Estimates, from a fitted model

Columns: ML-estimated bulk modulus [GPa]; ML-estimated Hill shear modulus [GPa]; ML-estimated Debye temperature [K]
Dy<sub>5</sub>Se<sub>7</sub> = 76 34.2 232
Sn(WO<sub>4</sub>)<sub>2</sub> = 71 29.9 311
AsPtSi = 163 81 370
OsAg2O4 = 75 15.5 182
CeNi<sub>2</sub>Sb<sub>7</sub> = 80 42.0 245
Zn<sub>11</sub>Cd<sub>2</sub>Hg<sub>3</sub>S<sub>16</sub> = 69 26.5 268
Ni<sub>0.3</sub>Ti<sub>2.7</sub>Al<sub>1.1</sub>C<sub>1.8</sub> = 165 119 687
Be2SnO4 = 194 103 670
Yb<sub>2</sub>FeO<sub>4</sub> = 142 52 369
AsIF8 = 12.6 7.3 177
Mn<sub>3</sub>In<sub>2</sub>Si<sub>3</sub>O<sub>12</sub> = 156 71 546
La<sub>0.08</sub>Gd<sub>0.92</sub> = 36.2 21.4 170
Co(SbSe2)2 = 31.7 13.1 171
La2Mo = 45.5 17.6 158
KBeAs = 38.1 28.8 351
Fe<sub>2</sub>O = 129 43.5 356
CoSnSb = 98 60 314
YPd<sub>2</sub> = 127 46.4 268
Ni1.7Pd0.3Sb = 144 52 295
Sr<sub>4</sub>RuCO<sub>8</sub> = 102 43.7 385
LiN = 47.1 36.8 576
Al2Mg3PbGe5O17 = 124 56 493
KGeI<sub>3</sub> = 12.6 6.2 128
GdRu4Ge12 = 134 70 354